Estimated by a model fitted to DFT

## P-6m2 ZrTe(10-11) on Fd-3m Ca2Nb2O7(110)
ML-r2SCAN+rVV10 results
remark: this method failed a lab check: work of separation
work of separation: 1.3 J m-2

## F-43m AlP(110) on Pm-3m RbAu(110)
ML-r2SCAN+rVV10 results
work of separation: 0.9 J m-2